Ca4CrV3O12 (P4/mmm), (112) surface
functional: ML-r2SCAN meta-GGA
isotropic surface stress f (tensile positive): 0.55 N/m

Al₆Ge₂Sn₄Zn₃ (P-62m, hexagonal)
functional: ML-r2SCAN meta-GGA
−Re(ε)/Im(ε) at a wavelength of 633 nm: 0.65

Cr₂N₈PtSr₈ (C2/m, monoclinic)
functional: ML-r2SCAN meta-GGA
N(EF): 0.232 per eV per atom

CoMg₃Pd₃PtRh₂Ta₆ (C2, monoclinic)
functional: ML-r2SCAN meta-GGA
characteristic Debye temperature Θ: 316 K